Estimates, from a fitted model

For each compound: ML-estimated thermal conductivity k [W/(m K)]; ML-estimated bulk modulus [gigapascals]
BaH5S6Sb 0.9, 16.6
H6NNbO4 1.2, 29.9
NaZrSb2P 5.0, 46.7
Sc6FeS2 2.9, 83
tetragonal LaOSTl (space group P4/nmm) 1.5, 47.7
orthorhombic Ag2Br4Co (space group Cmce) 0.47, 22.9
Ag2Se4SnSr 0.49, 36.7
P0.93GaAs0.07 35, 85
Nd2Pt2O5 4.0, 174
BaIn2S6Sn 0.8, 37.5
HfPtSb 5.0, 148
O3ScTm 2.9, 176
CrMg2 12, 54
Sn0.95Ge0.05Te 2.2, 37.7
K3NdAs2Se8 0.65, 17.8
Al2BeTe4 4.8, 40.4
Al1.72As0.26S2.6O0.4 1.9, 37.2
Cs2CdPdBr6 0.56, 22.5
Cr0.98Fe0.02OCl 10, 28.9
BF10PSr 1.3, 24.4
CrGe7PrV2Zr6 2.6, 127
CsI3Rb2 0.9, 11.3
Nd0.01Yb0.99VS4 1.8, 56
Cl3MnRb 1.2, 24.1
TlBi0.8Sb0.2Te2 0.8, 35.2
Lu6RuSb2 4.0, 74
GeInSe3 1.5, 38.2
cubic C0.99B0.01 (space group Fd-3m) 1600, 439
BiLiMnTe3 0.9, 31.2
AlMnNi 26, 103
Ga0.7Sb1.3Te0.3 2.5, 41.5
CdSb2Sr2 1.0, 37.4